Approximate values from a learned model for materials that may not exist (not calculations).

At the ML-r2SCAN level, Ba2Cu2MgTa6W8 [Immm, no. 71] shows a formation energy from the elements of 0.08 eV atom⁻¹.
At the ML model of a learned potential level, amorphous gallium-antimony-sulfur (7 at.% Ga, 13 at.% Sb and 80 at.% S) shows a mass density (ρ) of 2.89 g/cm³.